Surrogate-model predictions for possibly hypothetical materials (not simulated directly)

TbIrO3 (Pnma)
functional: ML-HSE06 hybrid DFT
birefringence: 0.12